{"formula": "monoclinic Ca2SiO4", "sg": "P21/m", "case": "at 300 K", "xc": "ML-r2SCAN meta-GGA", "heat-carrier mean free path (median) [nm]": 7.9}
{"formula": "tetragonal Ba5La4UO14", "sg": "P4/mnc", "case": "at 300 K", "xc": "ML-r2SCAN meta-GGA", "heat-carrier mean free path (median) [nm]": 5.2}